Crystal & Symmetry & Case & Functional & Remark & Result \\
\hline
MoSe (molybdenum selenide) & P-6m2, hexagonal & (0001)-oriented surface & ML-RPBE & - & ΔE_CO* (RPBE) -1.07 eV \\
(Sr,W)Ox-inserted amorphous SiO2/HfO2 (inserted cations: 75% Sr, 25% W) & - & - & ML-r²SCAN & a learned potential made the glass; this method failed a lab check; the HfO2 is largely crystalline & ΔVt -0.915 V \\
Y3RhZn intermetallic & Fmmm, orthorhombic & - & ML-r²SCAN & - & bulk modulus 64 GPa \\
AgZr2N3 (silver zirconium nitride) & P63/mmc, hexagonal & (0001)-oriented surface & ML-r²SCAN & - & ionization potential (IP) 3.70 eV \\
SrMg2Sb2(10-11)/CuGaSe2(101), fit 2 & - & - & ML-r²SCAN+rVV10 with HSE06 band edges & - & valence band offset (SrMg2Sb2 relative to CuGaSe2) 0.82 eV \\
BNbO4 & C2/m, monoclinic & migration of the O vacancy, ion charge: -2, path: the easiest & ML-r²SCAN on a learned potential's paths & - & diffusion barrier 0.95 eV \\
IrSi contact on diamond(001) & - & - & ML-r²SCAN with HSE06 band edges & this method failed a lab check & barrier height ΦBn 4.78 eV \\
melt-quenched amorphous Ge41S44Se15 & - & - & ML-r²SCAN+rVV10 & a learned potential made the glass & mass density 3.56 g/cm3 \\
strontium vanadate fluorapatite (Sr5V3O12F) & - & H interstitial defect & ML-r²SCAN with HSE06 band edges & further charges may be stable & acceptor ionization energy (0/-1) 4.82 eV \\
Sr8Ag2N & C2/m & (131) surface & ML-r²SCAN & - & E_vac − EF 2.62 eV \\
MgGaAlON2 & Cmc21, orthorhombic & - & ML-r²SCAN & - & effective mass of a hole (m*h) 1.74 m_0 \\
amorphous 79.8TeO$_{2}$-9.3Ga$_{2}$O$_{3}$-10.9ZrO$_{2}$ (mol%) & - & - & ML-r²SCAN with HSE06's shift & a learned potential made the glass; this method failed a lab check & estimated Tauc optical gap 3.71 eV \\
melt-quenched amorphous Sr0.51Si0.28Ti0.12Y0.09O1.445 & - & - & ML-HSE & a learned potential made the glass & estimated bandgap with tail states 4.85 eV \\
Al8In7Si16AsS48 & P-4, tetragonal & - & ML-r²SCAN+rVV10 & - & effective mass of a hole (m*h) 5.7 m_0 \\
2L-HfBr & - & - & ML-r²SCAN+rVV10 & this method failed a lab check & interlayer separation energy 0.288 J/m² \\
Ba3La2Sb4 (barium lanthanum antimonide) & P-1, triclinic & (1-10)-oriented surface & ML-r²SCAN & - & ionization potential (IP) 3.34 eV \\